Estimated by a model fitted to DFT

crystal & space group & system & functional & long-range migration barrier [eV] \\
\hline
Ge & Fd-3m & interstitially diffusing Ta in the +1 charge state, diamond-cubic & estimated r2SCAN & 1.57 \\